Estimates, from a fitted model

Similarly, the ML-estimated modulus of rigidity of Ga0.97Li0.03P (F-43m) is 54 GPa.